Crystal  Symmetry  Functional  Modulus of elasticity [GPa]
V₄CuAgAu₄F₁₀  I4/mmm  ML-r²SCAN  62
NRh₅Pd₂  I4/mmm  ML-r²SCAN  273
Cu₃TiTe₂S₂  Cmm2  ML-r²SCAN  47.1
Al₇Co₈Re₃P₁₄C₂  P-42m  ML-r²SCAN  270
BaZn2Hf2O7  I4/mmm  ML-PBEsol  189
YAuOTe  P2₁/m  ML-r²SCAN+rVV10  66
Pd₆In₂P  P-62m  ML-r²SCAN  107
Sc₉O₉(O₃)(O₂)₄  Cm  ML-r²SCAN  129
Sr3Te2S  P-3m1  ML-r²SCAN+rVV10  66
WZrRh₂  Pmm2  ML-r²SCAN  210
Ca₂FeCoP₇Pt₃  R-3m  ML-r²SCAN+rVV10  150
Hf₄Ti₇VBi₄  Cmcm  ML-r²SCAN  114
La₃MgZr₄Zn₃O₂₁  P-31c  ML-r²SCAN  123
PtCl₂Br₂  Cmmm  ML-r²SCAN+rVV10  33.4
CaV₂Ge₂₀  Fd-3m  ML-r²SCAN  130
Y2TaW2C5  R-3m  ML-r²SCAN  427
Cs₃K₂Li₆Fe₂O₁₀  Pnma  ML-r²SCAN  57
Tl₂NbO₃F  I4mm  ML-r²SCAN+rVV10  69
SrHg₂Bi  I4/mmm  ML-r²SCAN  37.3
Ac6GeTe2Se3  C2/m  ML-r²SCAN  79
TiTaRu₂  Fm-3m  ML-PBEsol  242
CsMn₃NiHg₄Bi₃Te₁₈  Pmmn  ML-r²SCAN+rVV10  34.9
Tm₃Pt₃Ga₈  Immm  ML-r²SCAN  150
Ti₆AlPt  Pm-3  ML-r²SCAN  153